Machine-learning estimates for possibly hypothetical materials (not first-principles results).

amorphous TiO2-HfO2-SiO2-ZrO2 (34 mol% HfO2, 17 mol% SiO2 and 13 mol% ZrO2, balance TiO2) by ML-r²SCAN with HSE06's shift (remark: a learned potential made the glass; this method failed a lab check) -> predicted Tauc gap 4.35 eV
V2CaSrBaO8 (C2), at 300 kelvin by ML-DFT-r2SCAN -> isotopically pure lattice thermal conductivity 1.26 W/(m K)
Y3La3PC2Se3 (C2/m), (20-3) slab by ML-DFT-PBEsol -> surface energy 0.73 J/m2
InGeNbO6 (P42nm) by ML-DFT-r2SCAN -> electron effective mass 0.98 m_e
amorphous Se41Ge24Ga23Si12 by ML-r²SCAN+D3 (remark: a learned potential made the glass) -> formation energy -0.27 eV/atom
Zn3Au4Y2 (Cmce) by ML-DFT-r2SCAN -> formation energy -0.62 eV/atom
AlInAu2La4 (R-3m) by ML-DFT-r2SCAN -> bulk modulus 58 GPa
LiF(100) on top of CaMg2N2(0001) by ML-r²SCAN+rVV10 (remark: this method failed a lab check) -> work of separation 0.55 J/m²